Rough figures, taken from calculations and perturbed at random

Formula, Symmetry, System, Functional, Remark, E(5+/6+) - E_VBM [eV]
monoclinic HfO2, #14, nitrogen–copper defect pair (N(O)–Cu(i)), approximate HSE06, the host may rearrange around N_O–Cu_i(+6); N_O–Cu_i(+6) may not be converged; N_O–Cu_i(+5) may not be converged, 0.28